These calculated values have been blurred a little, so none is exact

We ran approximate HSE06 on a nearest-neighbor N_O–La_Hf pair in baddeleyite-type HfO2 (remark: La_Hf–N_O(+2) has rearranged away from the named sites; the host may rearrange around La_Hf–N_O(+2); the host may rearrange around N_O(+3)) and found that its pairing energy (La_Hf′ + N_O^{•••} → (La_Hf–N_O)^{••}, positive if bound) is 1.44 eV.

We ran approximate HSE06 on Hf on Zr's site next to Sc on Zr's site in monoclinic ZrO2 [P21/c] and found that its pairing energy (Hf_Zr^{×} + Sc_Zr′ → (Hf_Zr–Sc_Zr)′, positive if bound) is -0.1 eV.

We ran approximate HSE06 on O on C's site next to Ti on Si's site in 4H-SiC [P63mc] and found that its pairing energy (O_C^{×} + Ti_Si^{×} → (O_C–Ti_Si)^{×}, positive if bound) is 1.36 eV.

When a nearest-neighbor V_O–C_Al pair in corundum (Al2O3) is calculated with approximate HSE06 (remark: a lower state of C_Al–v_O(+4) may be missing; C_Al–v_O(+4) may not be converged; C_Al–v_O(+3) may not be converged; C_Al–v_O can rearrange into a lower defect), the Ec − ε(4+/3+) is 7.86 eV.

We ran approximate HSE06 on Si on Hf's site next to W on Hf's site in HfZrO4 [Pc] (an ordered alloy) (remark: some electrons of Si_Hf–W_Hf(-3) may be the host's own; some electrons of Si_Hf–W_Hf(-6) may be the host's own; Si_Hf–W_Hf(-6) may not be converged; the host may rearrange around Si_Hf–W_Hf(-6)) and found that its ε(3-/6-) − Ev is 5.43 eV.

When C on Si's site next to Sb on Si's site in diamond cubic Si [Fd-3m] is calculated with approximate HSE06, the ε(0/-) − Ev is 1.18 eV.

When In on Ga's site next to interstitial H in wurtzite GaN [P63mc] is calculated with approximate HSE06, the pairing energy (neutral defects, positive if bound) is 0.31 eV.

We ran approximate HSE06 on a nearest-neighbor Sn_Ge–Al_Ge pair in diamond-cubic Ge and found that its pairing energy (Fermi level in the middle of the gap, positive if bound) is -0.1 eV.

When a nearest-neighbor Si_Ga–Ca_Ga pair in beta-Ga2O3 [C2/m] is calculated with approximate HSE06, the ε(+/0) − Ev is 0.6 eV.

We ran approximate HSE06 on a nearest-neighbor Na_i–C_Si pair in alpha-quartz SiO2 (remark: the host may rearrange around C_Si–Na_i(-2); some electrons of C_Si–Na_i(-2) may be the host's own; C_Si–Na_i can rearrange into a lower defect; some electrons of C_Si(-2) may be the host's own; the host may rearrange around C_Si(-2); the host may rearrange around Na_i(-1)) and found that its pairing energy (Fermi level at the conduction band minimum, positive if bound) is 2.1 eV.